Task: estimate the ML-r2SCAN+rVV10 result for Sr2CaCuBi3 in C2/m.
Answer: ħω_p 1.3 eV

Task: estimate the ML-r²SCAN result for CoSc$_{3}$Si$_{5}$ in P$\bar{6}$2m, #189.
Answer: ħω_p 3.4 eV

Q: What does ML-r²SCAN give for CMoNZr$_{2}$ in P4/nmm, #129?
A: The ħω_p is 4.6 eV.

Task: estimate the ML-r²SCAN result for Fe4CoBi2 in I4/mcm.
Answer: ħω_p 3.6 eV

Task: estimate the ML-r²SCAN result for Ca5Zn4 in Fdd2.
Answer: ħω_p 3.2 eV

Task: estimate the ML-r²SCAN result for RbCo14Sn2 in Pbam.
Answer: ħω_p 3.6 eV

Q: What does ML-r²SCAN give for Ge$_{4}$Ni$_{6}$Y in P$\bar{6}$m2, #187?
A: The ħω_p is 3.3 eV.

Q: What does ML-r²SCAN give for C$_{4}$Ca$_{4}$Mo$_{6}$N$_{4}$OTe$_{3}$ in R3, #146?
A: The ħω_p is 1.8 eV.